Surrogate-model predictions

## beryllium fluoride (10-11) (P3_121)/silver bromide (110) (Fm-3m) stack
ML-estimated r2SCAN+rVV10 results
work of separation W_sep: 0.37 J m-2

## copper monotelluride (001) (Pmmn)/zirconium monotelluride (10-11) (P-6m2) stack
ML-estimated r2SCAN+rVV10 results
work of separation W_sep: 1.27 J m-2